To the reader: each result here is what a machine-learned model estimates the named functional would give, not a calculation or measurement. Some random noise has been added.

If surrogate r2SCAN is used for Nb(110)/HfSi2(111) (C49 structure) with 10.5 atoms of Cr per square nanometre between film and substrate (remark: not checked against measurements), the resulting work of separation (relaxed, with the impurity staying on whichever surface gives the lower energy) is 4.1 J/m².
The entry for an interface holding 9.9 Cl atoms per square nanometre between Re(0001) and ZnO(10-10) (wurtzite structure) (remark: not checked against measurements) records the surrogate r2SCAN work of separation (relaxed separated slabs minus the joined interface, per unit area, with the impurity on its preferred side) as 0.2 J/m².
Applied to the Cu3Au(111)/rock salt-type SrO(001) interface after the addition of 2/3 ML of B (remark: this method failed a lab check: a work of adhesion's change between two substrates), surrogate r2SCAN+rVV10 gives the work of separation after relaxation as 1.94 J/m2.
The entry for Sn(100) in contact with Ti-ended Ti5Si3(0001) (Mn5Si3 structure) across an interface containing 1/4 ML of F (remark: not checked against measurements) records the surrogate r2SCAN relaxed work of separation (impurity left on the energetically preferred surface) as 1.1 J/m².
For an overlayer of Rh(111) on WO3(010) (monoclinic tungsten trioxide structure) with 6.3 atoms of B per square nanometre at the buried interface (remark: this method failed a lab check: a work of adhesion's change between two substrates), we find the surrogate r2SCAN+rVV10 film-substrate work of separation (including relaxation, with the impurity remaining on the surface where it is more stable) to be 1.56 J/m².
